These calculated values have been blurred a little, so none is exact

{"compound": "α-quartz SiO2", "system": "Zr_Si-F_i pair", "method": "approximate HSE06", "remark": "Zr_Si–F_i can rearrange into a lower defect; F_i can rearrange into a lower defect", "pair binding energy at total charge 0 [eV]": 1.38}
{"compound": "4H-SiC", "system": "F_C-Ti_Si pair", "method": "approximate HSE06", "ε(0/-1) above the valence band maximum [eV]": 2.19}
{"compound": "Hf0.5Zr0.5O2 in hafnia's polar orthorhombic form, with Hf and Zr in alternate (001) planes", "system": "C-on-O substitution next to the C_O substitutional defect", "method": "approximate HSE06", "remark": "the host may rearrange around C_O–C_O(+6); C_O–C_O(+6) may not be converged; a level of C_O–C_O may be missing", "+6/+4 ionization level above the VBM [eV]": 1.84}
{"compound": "In0.5Ga0.5As, with In and Ga in alternate (001) planes (the real alloy is mostly random)", "system": "substitutional Te on the As site in the first coordination shell of one H atom in an interstitial position", "method": "approximate HSE06", "remark": "the host may rearrange around Te_As–H_i(0)", "energy released by the reaction Te_As(+1) + H_i(+1) + 2 e⁻ → Te_As–H_i(0) [eV]": 0.3}
{"compound": "baddeleyite (ZrO2)", "system": "C at a site normally held by O next to one H atom in an interstitial position", "method": "approximate HSE06", "energy released by the reaction C_O(+2) + H_i(+1) → C_O–H_i(+3) [eV]": 1.4}
{"compound": "crystalline InGaZnO4, with Ga and Zn ordered in rows", "system": "extra H atom between lattice sites as a nearest neighbour of W at a site normally held by In", "method": "approximate HSE06", "binding energy evaluated at the conduction band's bottom [eV]": -0.27}
{"compound": "wurtzite GaN", "system": "first-neighbour pair formed by substitutional Be on the Ga site and one Si atom in place of a host Ga atom", "method": "approximate HSE06", "binding energy (positive if they attract) (Fermi level at mid-gap) [eV]": 0.89}
{"compound": "beta-Ga2O3", "system": "complex of Be in place of one Ga atom and Sn substituting for Ga", "method": "approximate HSE06", "binding energy associated with Be_Ga(-1) + Sn_Ga(+1) → Be_Ga–Sn_Ga(0) [eV]": 0.26}